{"formula": "Sr₂CoInO₅", "sg": "Cmc2₁", "xc": "ML-r2SCAN+U", "hole mass [m_e]": 6.3}
{"formula": "AgSeO₄·H₂O", "sg": "C2/c", "case": "(11-1) surface plane, from the bulk band edges", "xc": "ML-r2SCAN meta-GGA", "ionization potential [eV]": 7.32}
{"formula": "4H-SiC covered by amorphous GeₓHf₁₋ₓO₂ (x = 0.7)", "xc": "ML-r2SCAN with hybrid band edges", "remark": "a learned potential made the glass; this method failed a lab check", "electron barrier [eV]": 0.35}
{"formula": "Cu₂InAlTe₂S₂", "sg": "P1", "xc": "ML-r2SCAN meta-GGA", "electronic permittivity": 8.7}
{"formula": "Au (111) in contact with KBr (110)", "xc": "ML-r2SCAN+rVV10", "remark": "this method failed a lab check", "work of separation [J/m²]": 0.44}
{"formula": "TiPdGe", "sg": "F-43m", "xc": "ML-r2SCAN meta-GGA", "mean electron effective mass [electron masses]": 0.95}
{"formula": "Y₂CuB₄O₁₀", "sg": "P2₁/c", "xc": "ML-HSE06 hybrid DFT", "electronic permittivity": 3.45}
{"formula": "Ba₄ZrAs₄", "sg": "P2₁/c", "xc": "ML-DFT (PBEsol)", "estimated band gap [eV]": 1.04}
{"formula": "orthorhombic BaAg₂ (011) on top of tetragonal PrOCl (001)", "xc": "ML-r2SCAN+rVV10 with HSE06 band edges", "remark": "this method failed a lab check; 4f levels left out", "electron barrier [eV]": 0.74}
{"formula": "NbBiO4", "sg": "P21/c", "xc": "ML-HSE06 hybrid DFT", "estimated band gap [eV]": 3.66}
{"formula": "MgTi₄O₅", "sg": "P6/mmm", "xc": "ML-r2SCAN meta-GGA", "shear modulus [GPa]": 139}
{"formula": "Ag₃Y–amorphous SiO₂ interface", "xc": "ML-r2SCAN meta-GGA", "remark": "a learned potential made the glass; this method failed a lab check", "effective work function [eV]": 3.60}